Estimates, from a fitted model

Columns: ML-estimated formation enthalpy [eV atom⁻¹]; ML-estimated modulus of compression [gigapascals]; ML-estimated Debye θ [K]; ML-estimated melting point T_m [kelvin]; ML-estimated indentation hardness [HV]
Ti0.9Si0.1H1.5, -0.50, 124, 631, 1352, 746
Fm3̄m HfSiZn₂, -0.46, 119, 366, 1517, 503
O₁₈Pr₄Sb₃Tm₃, -3.15, 157, 441, 2174, 911
chromium sulfide chloride (CrSCl), -1.16, 20.0, 296, 1108, 292
GeO₆Ti₂, -2.82, 205, 733, 1772, 1043
O₆Yb, -1.15, 25.1, 243, 622, 290
Cs2HfBr6, -1.98, 12.6, 122, 1123, 69
Pt₃W, -0.24, 292, 298, 2109, 517
Cs₃H₅Sr, -0.39, 11.3, 167, 797, 128
Gd₃O₁₆Sn₂Ta₃, -3.13, 164, 421, 2068, 744
PdW, -0.02, 266, 372, 2193, 495
Br₂CeO₈V₂, -2.23, 40.2, 276, 996, 388
Fe₁₀P₂Pr, -0.29, 132, 391, 1521, 764
Cu₅S₁₀V₂, -0.56, 34.2, 275, 1008, 308
Fe₁.₉₁Ba₀.₉₂O₄, -2.15, 81, 350, 1788, 400
InNi₅Sc₅, -0.52, 105, 332, 1393, 583
Cs₂Sn₀.₉₇Ga₀.₀₅I₅.₉₅, -1.06, 10.4, 98.4, 710, 68
B₁₂Nb, -0.19, 241, 992, 2293, 3143
NiS2O6F2, -1.62, 30.9, 347, 694, 347
Pm3̄m MnRh₃, -0.20, 215, 428, 1950, 261
Be₂O₈Te₃, -1.73, 42.2, 306, 1087, 475
Nd₀.₉Gd₀.₁CoO₂.₉₈₅, -2.60, 180, 474, 2024, 1239
Co₅₁Zr₁₄, -0.29, 175, 388, 1701, 683
AgHf, -0.13, 125, 259, 1689, 205
CuGeF6, -2.39, 24.5, 328, 798, 350
Fe₀.₇₆V₁.₂₄O₃, -2.23, 151, 481, 1651, 739
CeSn₂, -0.68, 59, 214, 1514, 206
europium(III) bromide (EuBr₃), -2.03, 23.8, 149, 879, 90
CEu₂I₂O₂, -2.14, 30.4, 173, 1150, 254
Os2PbO6, -1.13, 140, 298, 1440, 631
As₄Ti, -0.42, 88, 363, 1096, 526
FeO₄Te, -1.39, 111, 435, 1271, 803